Estimates, from a fitted model

In the case of Ca2GaSbO6, the room-temperature ML-estimated energy gap is 4.7 eV. In the case of Cd5Ir2 (#15), the room-temperature ML-estimated elastic modulus is 110 GPa. In the case of PF3, the room-temperature ML-estimated enthalpy of formation is -2.47 eV/at.. In the case of LaCu, the room-temperature ML-estimated elastic stiffness constant C11 is 79 GPa. In the case of Y3CuSi0.9Sn0.1S7, the room-temperature ML-estimated energy gap is 2.9 eV. In the case of CdS0.7O0.3, the room-temperature ML-estimated highest phonon frequency is 428 cm⁻¹. In the case of ordered Rb1.5Li1.5TeS3F3 (#148), the room-temperature ML-estimated lattice parameter a is 8.30 Å. In the case of Cd0.8874Hg0.0986Te0.755Bi0.259, the room-temperature ML-estimated energy gap is 0.9 eV. In the case of WB6, the room-temperature ML-estimated work function is 4.61 electron volts. In the case of Zn2AgSe4, the room-temperature ML-estimated high-frequency dielectric constant is 7.6. In the case of LiLaSiO4, the room-temperature ML-estimated energy gap is 8.0 eV. In the case of Mn4.8Si7Ni16Ru1.2 (Fm-3m), the room-temperature ML-estimated elastic modulus is 240 GPa. In the case of RbK2In3Se6, the room-temperature ML-estimated energy gap is 2.5 eV. In the case of PbBi0.94Sb1.06Te4 (#166), the room-temperature ML-estimated work function is 5.45 electron volts. In the case of MoP2Cl12O, the room-temperature ML-estimated average atomic volume is 27 Å³. In the case of KPrSe4 [P4/nbm], the room-temperature ML-estimated average atomic volume is 28 Å³.